Estimates for ideal, clean interfaces

When Nb(110) on TiSi(110) (FeB structure) is calculated with surrogate r2SCAN+rVV10 (remark: this method has passed no lab check, and failed one on pairs that react), the work of separation is 3.5 J/m².